* monoclinic Sr4Nb25O40 (strontium niobium oxide) (P2/m, monoclinic): ML-r2SCAN K0 182 GPa
* orthorhombic Al2O6Te (Pnnm, orthorhombic): ML-r2SCAN K0 184 GPa